# Machine-learning estimates for known or invented materials (not calculations)

1. LiI (110) (Fm-3m)/Er2O2Se (0001) (P-3m1) interface: ML-r2SCAN+rVV10 (remark: this method failed a lab check) ideal work of separation (W_sep) 0.48 J m-2
2. Mo2N (100) (I41/amd)/MoSi2 (001) (I4/mmm) interface: ML-r2SCAN+rVV10 (remark: this method failed a lab check) ideal work of separation (W_sep) 3.57 J m-2
3. Sr2GeSe4 (100) (Ama2)/YF3 (010) (Pnma) interface: ML-r2SCAN+rVV10 (remark: this method failed a lab check) ideal work of separation (W_sep) 0.46 J m-2
4. F-43m ZnTe(110) on P63/mmc CaIn2P2(10-12): ML-r2SCAN+rVV10 (remark: this method failed a lab check) ideal work of separation (W_sep) 0.77 J m-2
5. MoTe2 (001) (P21/m)/La3TaO7 (001) (Cmcm) interface: ML-r2SCAN+rVV10 (remark: this method failed a lab check) ideal work of separation (W_sep) 0.39 J m-2
6. Ta2Ni (101) (I4/mcm)/WSe2 (0001) (P63/mmc) interface: ML-r2SCAN+rVV10 (remark: this method failed a lab check) ideal work of separation (W_sep) 1.36 J m-2
7. Pnnm CuSe2(010) on F-43m SiC(110): ML-r2SCAN+rVV10 (remark: this method failed a lab check) ideal work of separation (W_sep) 1.57 J m-2
8. BeF2 (10-11) (P3121)/WSi2 (110) (I4/mmm) interface: ML-r2SCAN+rVV10 (remark: this method failed a lab check) ideal work of separation (W_sep) 0.89 J m-2
9. CoGe2 (110) (Cmce)/BeTe (110) (F-43m) interface: ML-r2SCAN+rVV10 (remark: this method failed a lab check) ideal work of separation (W_sep) 1.10 J m-2
10. Pm-3m YB6(110) on Fd-3m Ge(110): ML-r2SCAN+rVV10 (remark: this method failed a lab check) ideal work of separation (W_sep) 2.01 J m-2
11. Ti2AlC (0001) (P63/mmc)/AlSb (111)B (F-43m) interface: ML-r2SCAN+rVV10 (remark: this method failed a lab check) ideal work of separation (W_sep) 3.24 J m-2
12. RuAs2 (101) (Pnnm)/CrN (100) (Fm-3m) interface: ML-r2SCAN+rVV10 (remark: this method failed a lab check) ideal work of separation (W_sep) 1.94 J m-2